Surrogate-model predictions

Task: estimate the estimated HSE06 result for a single Ga interstitial adjacent to one Re atom in place of a host Ga atom in wurtzite GaN (P63mc).
Answer: binding energy (attraction positive) for Re_Ga(-1) + Ga_i(+1) → Re_Ga–Ga_i(0) 2.42 eV

Task: estimate the ML-predicted HSE06 result for As on Si's site next to Be on C's site in 4H-SiC.
Answer: binding energy of the complex formed via As_Si(+1) + Be_C(-2) → As_Si–Be_C(-1) 1.91 eV

Task: estimate the estimated HSE06 result for a Ni interstitial beside W replacing a Ga atom in β-Ga2O3 (remark: shallow levels aren't counted).
Answer: ε(+2/+1) referenced to the valence band edge 2.76 eV

Q: What does surrogate HSE06 give for the Ba_Zr-Mg_Zr complex in monoclinic ZrO2?
A: The charge-conserving binding energy for Ba_Zr(0) + Mg_Zr(0) → Ba_Zr–Mg_Zr(0) is 1.62 eV.